Y20Si12C [P2/m] by ML-DFT (PBEsol) => resistivity ρ at 300 K 197 μΩ-cm